# Learned estimates of DFT results

We ran ML-r2SCAN, quasi-harmonic to first order on TiRh3 (space group Pm-3m) and found that its mean linear thermal expansion at 300 K by r2SCAN is 8.8 10⁻⁶/K.
We ran ML-r2SCAN meta-GGA on Al$_{4}$GeO$_{8}$ (space group C2/m, #12) and found that its mean linear thermal expansion at 300 K is 3.9 ppm/K.